# ML estimates for real and hypothetical materials

We ran ML-r2SCAN+rVV10 on Sr3O2At2 (C2/m, no. 12) and found that its CBM effective mass is 0.33 m₀.

We ran ML-DFT (r2SCAN) on a crystalline PdRe gate on a-HfO2, with 7 O/nm² at the interface (remark: a learned potential made the glass; this method failed a lab check) and found that its gate electrode EWF is 5.68 eV.

When YGa6/GaN (10-10) is calculated with ML-r2SCAN with HSE06 band edges (remark: this method failed a lab check), the n-type Schottky barrier is 0.85 eV.

When Al/Sn site exchange in SnAl4O8 (C2/m, no. 12) (charge: 0) is calculated with ML-DFT (r2SCAN), the energy cost of swapping two nearby atoms is 0.62 eV.

We ran ML-r2SCAN+rVV10 on amorphous AgTe9 (remark: a learned potential made the glass) and found that its formation energy is 0.11 eV per atom.

When amorphous Se-Ge-Te-Ga (34 at.% Ge, 14 at.% Te and 5 at.% Ga, balance Se) is calculated with ML-r2SCAN+rVV10 (remark: a learned potential made the glass), the formation energy is -0.17 eV per atom.

When a neutral In vacancy in In3Al2Ge (C2/m) (In-rich) is calculated with ML-DFT (r2SCAN), the defect formation energy is 0.45 eV.

When amorphous Ge19Te25S17Se39 is calculated with ML-r2SCAN with HSE06's shift (remark: a learned potential made the glass; this method failed a lab check), the estimated optical band gap (Tauc) is 1.23 eV.

We ran ML-DFT (r2SCAN) on the (102) surface of Ce2Mg17Ru4 (I-42m) and found that its vacuum work function is 3.50 eV.

We ran an ML model of a dielectric-dependent hybrid + spin-orbit coupling on the junction between SrGeO3 and Pb0.5Ba0.5TiO3, strained to SrTiO3 (001) (remark: this method failed a lab check) and found that its valence band lineup (SrGeO3 measured from Ba0.5Pb0.5TiO3) is -0.95 eV.

We ran ML-r2SCAN+rVV10 on amorphous niobium zirconium oxide (Zr/(Nb+Zr) = 0.37) (remark: a learned potential made the glass) and found that its mass per unit volume is 4.78 g cm⁻³.

We ran ML-r2SCAN+rVV10 on ZnO (10-10) deposited on MgF2 (100) (remark: this method failed a lab check) and found that its W_sep is 0.84 J/m2.

We ran ML-r2SCAN+rVV10 on the Nb-terminated NbB2 (0001) (aluminium diboride structure)/Pd (111) interface (remark: this method failed a lab check) and found that its W_sep is 5.49 J/m2.

When SnHfS3 (Pnma, no. 62) is calculated with ML-hybrid DFT (HSE06), the estimated bandgap is 1.66 eV.

We ran ML-DFT (r2SCAN) on Pt2ZnHo (P4/nmm, no. 129) and found that its plasma frequency ωp is 5.16 eV.

When a copper atom occupying a magnesium lattice site in MgSrP3O2N5 (P21/c, no. 14) is calculated with ML-r2SCAN with HSE06 band edges (remark: further charges may be stable), the acceptor ionization energy (0/-) is 2.49 eV.

When PdRuY2 (P4/mmm, no. 123) is calculated with ML-DFT (r2SCAN), the electrical resistivity at 300 K is 9.0 μΩ·cm.

When PdOsF6 (R-3, no. 148) is calculated with ML-r2SCAN+U and HSE06, the electronic contribution to the dielectric constant is 3.20.

We ran ML-DFT (r2SCAN) on crystalline Zr3NbC4 on amorphous Al2O3 (remark: a learned potential made the glass) and found that its rigid work of separation is 1.38 J/m2.

When the (130) surface of Ca3SiN (Cmcm) is calculated with ML-DFT (r2SCAN), the Ead of F using r²SCAN is -2.89 eV.

We ran ML-DFT (r2SCAN) on Hf3CO4 (R-3m) and found that its estimated bandgap is 1.15 eV.

When a tellurium atom occupying an antimony lattice site in NbBaSbO6 (P-31c, no. 163) (in the growth that favours it most) is calculated with ML-r2SCAN with HSE06 band edges (remark: further charges may be stable), the defect formation energy at mid-gap is -0.44 eV.

We ran ML-DFT (r2SCAN) on Ti4Zr6C4N (P4mm, no. 99) and found that its ΔEf is -0.87 eV per atom.

When Sc3Mn2N3 (I4/mmm, no. 139) is calculated with ML-DFT (r2SCAN), the ΔEf is -1.48 eV per atom.